Machine-learning estimates, not calculations

surrogate r2SCAN+rVV10 gives the YCu5(10-10)/strontium metavanadate (100) interface (remark: this method failed a lab check: work of separation) an ideal work of separation (W_sep) of 1.56 J/m^2.
surrogate r2SCAN+rVV10 gives R-3m HgIn(01-12) on P-31m SrSb2O6(11-20) (remark: this method failed a lab check: work of separation) an ideal work of separation (W_sep) of 1.16 J/m^2.
surrogate r2SCAN+rVV10 predicts that the nickel carbide (10-14)/beryllium(0001) interface has an ideal work of separation (W_sep) of 4.23 J/m^2.
surrogate r2SCAN+rVV10 gives the CaTi2O4(010)/TaNi3(100) interface an ideal work of separation (W_sep) of 2.65 J/m^2.
surrogate r2SCAN+rVV10 predicts that Pc Ag2ZnSiO4(010) on Pmc21 InGaN2(010) [wurtzite (10-10)] has an ideal work of separation (W_sep) of 2.41 J/m^2.
surrogate r2SCAN+rVV10 gives the AlGaAs2(100) [zincblende (110)]/silver sulfate (011) interface an ideal work of separation (W_sep) of 1.63 J/m^2.
surrogate r2SCAN+rVV10 gives the erbium(10-11)/tantalum nitride (10-10) [P-6m2] interface an ideal work of separation (W_sep) of 3.5 J/m^2.
surrogate r2SCAN+rVV10 gives the tin telluride (111)/cesium tellurium bromide (111) interface an ideal work of separation (W_sep) of 0.22 J/m^2.
surrogate r2SCAN+rVV10 gives the YMg(100)/zinc telluride (110) interface (remark: this method failed a lab check: work of separation) an ideal work of separation (W_sep) of 1.86 J/m^2.
surrogate r2SCAN+rVV10 predicts that the Ti2AlN(0001)/tantalum triselenide (10-1) interface has an ideal work of separation (W_sep) of 2.62 J/m^2.
surrogate r2SCAN+rVV10 gives thallium(0001)/Zr-terminated orthorhombic perovskite-type calcium zirconate (010) (remark: this method failed a lab check: a work of adhesion's change between two substrates) a separation work of 0.6 J/m^2.
surrogate r2SCAN+rVV10 gives Fm-3m Ir(100) on Ibam Na3AgO2(110) (remark: this method failed a lab check: work of separation) an ideal work of separation (W_sep) of 1.63 J/m^2.
surrogate r2SCAN+rVV10 predicts that the iridium monosilicide (010)/nickel monosilicide (001) interface has an ideal work of separation (W_sep) of 3.3 J/m^2.
surrogate r2SCAN+rVV10 gives Fm-3m HfN(100) on Fm-3m SnF3(100) (remark: this method failed a lab check: work of separation) an ideal work of separation (W_sep) of 1.49 J/m^2.
surrogate r2SCAN+rVV10 predicts that the molybdenum(110)/cobalt aluminide (111) interface has an ideal work of separation (W_sep) of 4.97 J/m^2.
surrogate r2SCAN+rVV10 predicts that R32 Ni3Se2(10-11) on P63/mmc Zr(10-11) has an ideal work of separation (W_sep) of 3.21 J/m^2.
surrogate r2SCAN+rVV10 gives the calcium oxide (100)/calcium sulfate (010) interface an ideal work of separation (W_sep) of 0.49 J/m^2.
surrogate r2SCAN+rVV10 gives R-3c GaF3(01-12) on P21 Te2O5(001) an ideal work of separation (W_sep) of 1.59 J/m^2.
surrogate r2SCAN+rVV10 gives the protactinium(110)/CoPt(100) interface an ideal work of separation (W_sep) of 6.07 J/m^2.
surrogate r2SCAN+rVV10 predicts that zirconium(0001)/wolframite-type indium tantalate (010) (remark: this method failed a lab check: a work of adhesion's change between two substrates) has a separation work of 3.21 J/m^2.
surrogate r2SCAN+rVV10 predicts that the magnesium(0001)/TlErS2(0001) interface (remark: this method failed a lab check: work of separation) has an ideal work of separation (W_sep) of 0.33 J/m^2.
surrogate r2SCAN+rVV10 gives the Y3Ge5(001)/scandium trialuminide (100) interface an ideal work of separation (W_sep) of 2.59 J/m^2.
surrogate r2SCAN+rVV10 predicts that the VTc(110)/BaMg2P2(10-11) interface (remark: this method failed a lab check: work of separation) has an ideal work of separation (W_sep) of 1.7 J/m^2.
surrogate r2SCAN+rVV10 predicts that Fd-3m MgCu2(110) on Fm-3m Ir(111) has an ideal work of separation (W_sep) of 3.98 J/m^2.